Machine-learning estimates, not calculations

rhombohedral LaAlO3, nearest-neighbor pair of Ge in place of one Al atom and Fe in place of one Al atom
functional: estimated HSE06
defect-pair binding energy for Fe_Al(0) + Ge_Al(+1) → Fe_Al–Ge_Al(+1): 0.04 eV

4H-carborundum, substitutional Ti on the Si site next to substitutional vanadium on the Si site
functional: ML-predicted hybrid DFT (HSE06)
complex binding energy for Ti$_{\mathrm{Si}}$ (q = 0) + vanadium$_{\mathrm{Si}}$ (q = -1) -> (Ti$_{\mathrm{Si}}$–vanadium$_{\mathrm{Si}}$) (q = -1) (positive if bound): 0.19 eV

α-quartz SiO2 (space group P3221), one Al atom in place of a host Si atom with interstitial C as its nearest neighbour
functional: estimated HSE06
binding energy (positive if they attract) (Fermi level at the conduction band's bottom): -1.15 eV

monoclinic HfO2, C on O's site next to Cd on Hf's site
functional: ML-predicted HSE06
binding energy (positive if they attract) (C_O(+4) + Cd_Hf(-2) → C_O–Cd_Hf(+2)): 3.27 eV

theta-Al2O3 (space group C2/m), Hf in place of one Al atom paired with an In atom occupying an Al site
functional: ML-HSE06
reaction energy gain for Hf_Al(-1) + In_Al(0) → Hf_Al–In_Al(-1): 0.5 eV

c-Si, P_Si-Li_i complex
functional: ML-HSE06
binding energy at E_F = the conduction band's bottom: -0.01 eV

β-Ga2O3, W replacing a Ga atom paired with the Ga vacancy
functional: ML-predicted HSE06
binding energy at E_F = mid-gap: 3.38 eV

monoclinic ZrO2, Sb-on-Zr substitution as a nearest neighbour of Ga on the Zr sublattice
functional: ML-predicted HSE06
stabilization energy of the pair in Ga_Zr(-1) + Sb_Zr(+1) → Ga_Zr–Sb_Zr(0): 0.42 eV

rutile TiO2, nearest-neighbor pair of an O vacancy and Ca substituting for Ti
functional: ML-estimated HSE06
binding energy (attraction positive) for Ca_Ti(-2) + v_O(+2) → Ca_Ti–v_O(0): 0.37 eV

bixbyite In2O3, first-neighbour pair formed by the Y_In substitutional defect and W on the In sublattice
functional: surrogate HSE06
binding energy of the pair in charge state +3: 0.1 eV

zinc-blende ZnSe, B substituting for Zn adjacent to Ge substituting for Zn
functional: estimated HSE06
binding energy with the Fermi level at the conduction band's bottom: 0.39 eV

In0.5Ga0.5As, with In and Ga in alternate (001) planes (the real alloy is mostly random), Li_i interstitial beside a Te_As substitution
functional: surrogate HSE06
binding energy of the complex formed via Te_As(+1) + Li_i(+1) → Te_As–Li_i(+2): -0.33 eV